Estimates from a network trained on simulations for possibly hypothetical materials (not first-principles results).

- rhombohedral Sn4GeO4Se (space group R3m, no. 160): ML-r2SCAN+rVV10 E_CB2 − E_CB1 0.51 eV
- tetragonal Pd2YGe2 (space group I4/mmm, no. 139): ML-r²SCAN ρλ figure of merit along the worst transport axis 15.5 ×10⁻¹⁶ Ω m²
- orthorhombic Au4Zr3HfC4 (space group Cmm2, no. 35): ML-r²SCAN E_form (SOC) -0.66 eV per atom
- tetragonal Co2BaB2 (space group I4/mmm, no. 139): ML-r²SCAN elastic constant C66 111.4 GPa
- triclinic C12H14MnN4O5Se2 (space group P-1, no. 2): ML-r2SCAN+rVV10 density of states effective mass for electrons 4.8 m_e
- tetragonal RuNb2Hf3 (space group P4/mmm, no. 123): ML-r²SCAN R(650 nm) 58.4 %
- orthorhombic Bi6Ni3S8O4 (space group Cccm, no. 66): ML-r2SCAN shifted to the HSE06 gap birefringence in the long-wavelength limit 0.27
- orthorhombic CaO (space group Pbcm, no. 57), point defect La_Ca: ML-HSE06 (remark: further charges may be stable) donor level (+/0) below Ec 0.11 eV
- LaBe2 (space group Imma): ML-r²SCAN Debye temperature 253 K
- YSn4Ge2 (space group Cmmm): ML-r²SCAN volume-specific absorption cross-section σ_abs/V of a small sphere in H₂O (700–1350 nm) 2.55 μm²/μm³
- tetragonal MnMo8 (space group I4/mmm, no. 139): ML-r²SCAN Debye-averaged speed of sound 3.73 km s⁻¹
- Mg2V3Sc (space group Cmmm): ML-r²SCAN R(550 nm) 54.9 %
- orthorhombic Ga4CoRu3 (space group Pmmm, no. 47): ML-r²SCAN elastic constant C11 331 GPa
- orthorhombic AlInAuMg (space group Pmmm, no. 47): ML-r²SCAN elastic constant C44 24.9 GPa
- orthorhombic InNiMnFe (space group Pmmm, no. 47): ML-r²SCAN elastic constant C33 179 GPa
- orthorhombic AgCo2Sc6 (space group Immm, no. 71): ML-r²SCAN density of states at the Fermi level 0.94 per eV per atom